{"formula": "ZnW₃O₇", "sg": "R3̄", "xc": "ML-r2SCAN+U+rVV10", "pressure derivative of the band gap [meV/GPa]": -5}
{"formula": "HfVNAs", "sg": "R3̄m", "xc": "ML-r²SCAN", "interband contribution to ε_2 at 1 eV": 29.6}
{"formula": "Ca₂W₃O₈", "sg": "P6₃", "xc": "ML-r2SCAN+U shifted to the HSE06 gap", "long-wavelength index of refraction": 2.26}
{"formula": "MgZnMnF₆", "sg": "P312", "xc": "ML-r2SCAN+U shifted to the HSE06 gap", "photon energy at which the direct absorption coefficient reaches 1 μm⁻¹ [eV]": 6.58}